Learned estimates of DFT results for materials that may not exist (not simulated directly):

Ta2RuSi2 [P4/mbm] / ML-r2SCAN / mean imaginary part of the interband dielectric function from 800 to 2500 nm 29.0
Hf5NbN6 [C2/m, no. 12] / ML-r2SCAN / bulk resistivity × electron mean free path 10.3 ×10⁻¹⁶ Ω m²
AuCo [C2/m, no. 12] / ML-r2SCAN / reflectivity at 650 nm 66.2 %
RuNi8Y2 [Amm2, no. 38] / ML-r2SCAN / current spin polarization 17 %
IrRuMnHf [F-43m, no. 216] / ML-r2SCAN / logarithmic derivative of the magnetic moment with respect to volume 0.54
ordered Sc2Ge0.5Si0.5O [I-4m2, no. 119] / ML-r2SCAN / transverse wave speed c_T 3.78 km s⁻¹
Y6C3S2 [C2/m, no. 12] / ML-r2SCAN / Drude plasma energy (maximum over directions) 2.52 eV
Au2Cu3InCaBa [Pm, no. 6] / ML-r2SCAN / root mean square (RMS) electron velocity on the Fermi surface 6.06 ×10⁵ m/s
Rb4Cr4Pb2Br2O9 [P-1] / ML-r²SCAN with spin–orbit coupling / conduction-band spin splitting Δ_c 0.0 meV
Ba3Ni3In8 [Immm] / ML-r2SCAN / imaginary dielectric function ε_2 (interband only) at 3 eV 12.8
Cu2HoP2 [I4/mmm, no. 139] / ML-r2SCAN / E_ZPE 34.5 meV/atom
AuVK2Se8S5 [Pn-3, no. 201] / ML-r²SCAN+rVV10 and r²SCAN / α_h 1.86
CsCr5S8 [C2/m] / ML-r2SCAN / vibrational Helmholtz energy A_vib at 100 K 41.7 meV/atom
Sc6BiTe3S2 [R-3m] / ML-r²SCAN+rVV10 / transverse wave speed c_T 2.83 km s⁻¹
Co(0001)/MoO2(−101) (tugarinovite type) interface / ML-r²SCAN+rVV10 (remark: this method failed a lab check) / work of adhesion (lesser of the work of separation and twice the metal surface energy) 1.94 J/m²
SnGaCsTe4 [P4/n, no. 85] / ML-r²SCAN+rVV10 and r²SCAN / electron polaron effective mass 0.46 m_0